Learned estimates of DFT results for possibly hypothetical materials (not first-principles results)

## Nb4ZnCu5Pd2Rh4 (P63/mmc)
ML-r2SCAN results
energy of formation: -0.30 eV per atom

## a-Ge44Si30Se26
ML-r²SCAN with HSE06's shift results
remark: a learned potential made the glass; this method failed a lab check
predicted Tauc gap: 0.87 eV

## YCuSb (P-6m2), copper–yttrium anti-site defect pair, charge: 0
ML-r2SCAN results
energy to exchange two nearby atoms: 4.10 eV

## Ta15Si2Sn6Ge (F-43m)
ML-r2SCAN results
energy of formation: -0.16 eV per atom